1. amorphous Y0.9Mg0.1O1.45 on a 1L-WS2 substrate: ML-r2SCAN with hybrid band edges (remark: a learned potential made the glass; this method failed a lab check) conduction-band offset ΔEc (Y0.9Mg0.1O1.45 minus WS2) 3.11 eV
2. amorphous HfN0.19O1.71 on an InP substrate: ML-r2SCAN with hybrid band edges (remark: a learned potential made the glass; this method failed a lab check) conduction-band offset ΔEc (Hf1O1.71N0.19 minus InP) 2.42 eV
3. amorphous Nb0.9Hf0.1O2.1N0.23 on a GaN substrate: ML-r2SCAN with hybrid band edges (remark: a learned potential made the glass; this method failed a lab check) conduction-band offset ΔEc (Nb0.9Hf0.1O2.1N0.23 minus GaN) 0.60 eV
4. amorphous Tb0.5Zn0.5O0.91N0.23 on a GaN substrate: ML-r2SCAN with hybrid band edges (remark: a learned potential made the glass; this method failed a lab check; 4f levels left out) conduction-band offset ΔEc (Tb0.5Zn0.5O0.91N0.23 minus GaN) 0.27 eV